Predictions of a model fitted to DFT for possibly hypothetical materials:

In0.1875Ga0.8125As0.25P0.75/GaP1−xSbx (x = 0.3125) heterostructure, pseudomorphic on In0.1875Ga0.8125P(001) | ML-HSE06 + spin-orbit coupling (remark: this method failed a lab check) | CBO (GaP0.6875Sb0.3125 relative to In0.1875Ga0.8125As0.25P0.75) -0.10 eV
C12H8Hg2Br4N6 in P-1, (11-1) surface, from the bulk band edges | ML-HSE06 hybrid DFT | ionisation energy 7.05 eV
Hf2TiSi4SbSe in Pm | ML-r2SCAN meta-GGA | compression modulus 117 GPa
amorphous Ni80Ti20 oxide | ML-r2SCAN with HSE06's shift (remark: a learned potential made the glass; this method failed a lab check) | predicted optical gap E_opt from Tauc extrapolation 4.01 eV